Note: every value here is a machine-learned estimate of the named method's result; none was calculated or measured. Some random noise has been added.

ML-r2SCAN | a layer of Au(001) on a substrate of CuAl2-structured W2B(101) with B at a dose of 1.0e15 cm^-2 sandwiched between them (remark: not checked against measurements) | relaxed separation work | about 2.2 J/m²
Based on ML-r2SCAN, the relaxed separation energy per unit area for RuAl(110) bonded to orthorhombic perovskite-structured YAlO3(100) with 9.2 F atoms per square nanometre in between (remark: not checked against measurements) is estimated at about 1.20 J/m².
As for rutile-structured IrO2(100) coated with Au(001), with 0.90 ML of Cl at the boundary (remark: not checked against measurements), the interfacial work of separation with ML-r2SCAN comes out at 1.04 J/m².
The relaxed work of separation for the Ni(001)/TiO2-terminated cubic perovskite-structured SrTiO3(001) interface with 9.2 atoms/nm² of F (remark: this method failed a lab check: a work of adhesion's change between two substrates), according to ML-r²SCAN+rVV10, is about 1.4 J/m².
In this work, the work of adhesion (energy per area to part the interface into relaxed surfaces, leaving the impurity where the energy is lower) for the interface between CuAu(101) and ZrO2(001) (tetragonal zirconia type) containing O at an areal density of 7.0 nm^-2 (remark: this method failed a lab check: a work of adhesion's change between two substrates) at the ML-r²SCAN+rVV10 level is 1.14 J/m².
This section concerns Ir(001) on TiO2-terminated cubic perovskite-structured BaTiO3(001) with 0.44 ML of Mn trapped beneath the film (remark: not checked against measurements), whose relaxed separation work (lower of the values for leaving the impurity on the film or on the substrate) in ML-r2SCAN is about 2.3 J/m².
Checked the ML-r2SCAN relaxed work of separation (cost per unit area of detaching the film, with the impurity on the more favourable face) for an overlayer of Pt(111) on fluorite-structured CeO2(111) with 3.4 atoms/nm² of S at the buried interface (remark: not checked against measurements) and got about 0.0 J/m².
Using ML-r2SCAN, we find that the work of separation (relaxed separated slabs minus the joined interface, per unit area, with the impurity on its preferred side) for Ru(0001)/zircon-structured YVO4(100) with 5.6 N atoms per square nanometre between film and substrate (remark: not checked against measurements) is 0.29 J/m².
Note that the ML-r²SCAN+rVV10 relaxed separation energy per unit area for the interface between Al(001) and Al2O3(0001) (corundum type) containing Zr impurities at 6.1e14 cm⁻² (remark: this method failed a lab check: a work of adhesion's change between two substrates) is 2.00 J/m².
Evaluating the relaxed work of separation (cost per unit area of detaching the film, with the impurity on the more favourable face) for an overlayer of CoAl(110) on Mo-terminated A15-structured Mo3Si(001) with 7.0 Cl atoms per square nanometre at the buried interface (remark: this method has passed no lab check, and failed one on pairs that react) with ML-r²SCAN+rVV10 gives 0.8 J/m².
For In(101)/TiSi2(010) (C54 type) with 8.6e14 Mg atoms per square centimetre between film and substrate (remark: not checked against measurements), the interfacial work of separation (both surfaces relaxed, impurity retained by the one that binds it more strongly) at the ML-r2SCAN level of theory is 1.3 J/m².
Estimated relaxed interfacial work of separation for a film of Pt(111) on CuAl2-structured Ni2B(101) with an amount of B equivalent to 3/4 ML at the interface (remark: this method has passed no lab check, and failed one on pairs that react) (ML-r²SCAN+rVV10): 4.3 J/m².
If you need the work of separation after relaxation for FeB-structured TiSi(210) coated with CuAu(101), with 0.36 ML of Cl at the boundary (remark: not checked against measurements), ML-r2SCAN gives 0.1 J/m².
For the relaxed interfacial work of separation for the Ta(110)-on-HfO2(101) (tetragonal zirconia type) interface carrying 3.0 N atoms per square nanometre (remark: this method failed a lab check: a work of adhesion's change between two substrates), the ML-r²SCAN+rVV10 value is 2.3 J/m².
This section concerns the Ca(111)/Al-terminated 211 MAX-structured V2AlC(0001) junction incorporating 4.3e14 atoms/cm² of H (remark: this method has passed no lab check, and failed one on pairs that react), whose work of adhesion (energy per area to part the interface into relaxed surfaces, leaving the impurity where the energy is lower) in ML-r²SCAN+rVV10 is 1.55 J/m².
As for ZrO2(001) (baddeleyite type) covered first with 13.4 atoms/nm² of B and then with In(101) (remark: this method failed a lab check: a work of adhesion's change between two substrates), the relaxed separation energy per unit area with ML-r²SCAN+rVV10 comes out at about 1.16 J/m².
